C5H12CdCl3N in Cc, monoclinic by ML-r2SCAN+rVV10 => compressional wave velocity 3.5 km s⁻¹
Al3Lu in Pm-3m, cubic by ML-DFT (r2SCAN) => compressional wave velocity 5.7 km s⁻¹
Ru4FeCa5Sr5C20 in Amm2, orthorhombic by ML-r2SCAN+U => compressional wave velocity 5.9 km s⁻¹
Mo6CoZn4Er2Y5 in P-1, triclinic by ML-DFT (r2SCAN) => compressional wave velocity 4.4 km s⁻¹
SiPd4Sn12 in Im-3, cubic by ML-DFT (r2SCAN) => compressional wave velocity 3.7 km s⁻¹
CrSb6Al5 in Cmmm, orthorhombic by ML-DFT (r2SCAN) => compressional wave velocity 4.4 km s⁻¹
Ba5O4Se in I4/mmm, tetragonal by ML-r2SCAN+rVV10 => compressional wave velocity 4.1 km s⁻¹
HfY2P3 in C2/m, monoclinic by ML-DFT (r2SCAN) => compressional wave velocity 5.9 km s⁻¹
Sr2NBr in R-3m, rhombohedral by ML-r2SCAN+rVV10 => compressional wave velocity 4.5 km s⁻¹
MnNb2CrTe8 in R3m by ML-r2SCAN+rVV10 => compressional wave velocity 2.9 km s⁻¹
Ga3V in Cmcm, orthorhombic by ML-DFT (r2SCAN) => compressional wave velocity 5.6 km s⁻¹
AlZnSc4N2 in P-6m2, hexagonal by ML-DFT (r2SCAN) => compressional wave velocity 7.1 km s⁻¹